Task: estimate the ML-r2SCAN+rVV10 result for HfBa$_2$ (R-3m).
Answer: bulk modulus 14 GPa

Task: estimate the ML-r²SCAN result for Zr$_2$Ge$_3$PPt$_6$ (Cmcm).
Answer: bulk modulus 185 GPa